Learned estimates of DFT results for materials that may not exist (not simulated directly):

Crystal, Symmetry, Case, Method, Migration barrier [eV]
CsZnP, #194, "diffusion of interstitial phosphorus, path: the easiest", ML-HSE06 on a learned potential's paths, 0.61
AlPO4, Cm, "O migration by the vacancy mechanism, charge: -2, path: the easiest", ML-HSE06 on a learned potential's paths, 0.78
Sc2SbSe, #55, "vacancy-mediated selenium self-diffusion, path: the easiest", ML-r²SCAN+rVV10 on a learned potential's paths, 2.40
Pb4Zr3TiO12, #107, "vacancy-mediated lead self-diffusion, ion charge: 2, path: the easiest", ML-HSE06 on a learned potential's paths, 2.92
La2Zr4GaAg, #164, "vacancy-mediated zirconium self-diffusion, path: the easiest", ML-r²SCAN on a learned potential's paths, 0.78
HfGeTe2Se2, P21, "Ge migration by the interstitial mechanism, charge: 2, path: the easiest", ML-r²SCAN on a learned potential's paths, 0.62
SrCu2Se2, #139, "diffusion of interstitial strontium, ion charge: 1, path: the easiest", ML-HSE06 on a learned potential's paths, 0.72
AlTi15O32, #119, "vacancy-mediated oxygen self-diffusion, ion charge: -2, path: the easiest", ML-HSE06 on a learned potential's paths, 0.93
La4Sc2Ga9N15, #167, "diffusion of interstitial scandium, ion charge: 2, path: the easiest", ML-HSE06 on a learned potential's paths, 1.67
CdCrO4, P21/c, "Cd migration by the vacancy mechanism, charge: 2, path: the easiest", ML-r²SCAN on a learned potential's paths, 1.22
Mg2NiO4, P4122, "Ni migration by the vacancy mechanism, charge: 2, path: the easiest", ML-HSE06 on a learned potential's paths, 1.91
Sr4SiTeSe, #62, "diffusion of interstitial selenium, path: the easiest", ML-HSE06 on a learned potential's paths, 0.69
BaTiO3, #221, "diffusion of interstitial barium, ion charge: 2, path: the easiest", ML-r²SCAN on a learned potential's paths, 0.43
Ru3SbC, #221, "vacancy-mediated carbon self-diffusion, path: the easiest", ML-r²SCAN on a learned potential's paths, 2.79
LaCuHgTeS6, #2, "diffusion of interstitial sulfur, path: the easiest", ML-r²SCAN on a learned potential's paths, 0.65
Mg4Ga2N, I41/amd, "N migration by the vacancy mechanism, path: the easiest", ML-r²SCAN on a learned potential's paths, 2.73
MnGa2O4, #74, "vacancy-mediated manganese self-diffusion, ion charge: 3, path: the easiest", ML-r²SCAN on a learned potential's paths, 0.87
KLiUS3, Cmcm, "S migration by the interstitial mechanism, path: the easiest", ML-r²SCAN+rVV10 on a learned potential's paths, 0.56
Ca12RePd10, #229, "diffusion of interstitial rhenium, path: the easiest", ML-r²SCAN on a learned potential's paths, 0.83
Mg2Ge, Fm-3m, "Mg migration by the vacancy mechanism, charge: 2, path: the easiest", ML-r²SCAN on a learned potential's paths, 0.51
Bi3ScS6, P21/c, "Bi migration by the vacancy mechanism, charge: 2, path: the easiest", ML-HSE06 on a learned potential's paths, 1.36
BeV2O6, #167, "diffusion of interstitial beryllium, ion charge: 2, path: the easiest", ML-HSE06 on a learned potential's paths, 0.91
ZnWO4, P2/c, "O migration by the vacancy mechanism, charge: -2, path: the easiest", ML-HSE06 on a learned potential's paths, 1.11
TlHg5I11, #12, "vacancy-mediated thallium self-diffusion, ion charge: 1, path: the easiest", ML-HSE06 on a learned potential's paths, 1.31
AlPSeS3, #1, "vacancy-mediated selenium self-diffusion, ion charge: 2, path: the easiest", ML-r²SCAN on a learned potential's paths, 1.19
SrYBS4, #11, "diffusion of interstitial sulfur, path: the easiest", ML-r²SCAN+rVV10 on a learned potential's paths, 0.50
HoCo2Be2, #139, "diffusion of interstitial cobalt, path: the easiest", ML-r²SCAN on a learned potential's paths, 0.72
SrTa7O9, #123, "vacancy-mediated tantalum self-diffusion, path: the easiest", ML-r²SCAN on a learned potential's paths, 3.19
Ba2TaN3, Cmce, "N migration by the vacancy mechanism, charge: -3, path: the easiest", ML-r²SCAN on a learned potential's paths, 1.41
Bi2OS2, #129, "vacancy-mediated bismuth self-diffusion, ion charge: 3, path: the easiest", ML-r²SCAN+rVV10 on a learned potential's paths, 0.80
Nd3SmO6, #80, "vacancy-mediated oxygen self-diffusion, ion charge: -2, path: the easiest", ML-r²SCAN on a learned potential's paths, 0.81
C3H7N3O5, #15, "diffusion of interstitial hydrogen, ion charge: 2, path: the easiest", ML-HSE06 on a learned potential's paths, 0.45